Calculated results with some random noise added

Within approximate HSE06, O substituting for C next to Ti substituting for Si in 4H-SiC is found to have a thermodynamic charge transition level (+1/0) from the valence band of 2.2 eV.

Within approximate HSE06, substitutional lanthanum on the aluminum sublattice paired with titanium substituting for aluminum in α-Al2O3 is found to have a position of the -1/-2 level above the VBM of 8.15 eV.

Chromium migration by the interstitial mechanism in HfO2 (P21/c) (monoclinic, charge +3, unpaired electrons: 3) was studied in approximate HSE06, where its migration barrier (along [1 0 1]) equals 2.61 eV.

The O vacancy with Ta occupying one Zr site as its nearest neighbour in baddeleyite (ZrO2) was studied in approximate HSE06, where its energy gain upon Ta_Zr(0) + v_O(-1) → Ta_Zr–v_O(-1) equals 0.34 eV.